Q: What does ML-r²SCAN+rVV10 give for ZnAl7As8 [F-43m, cubic]?
A: The rigidity modulus is 29.0 GPa.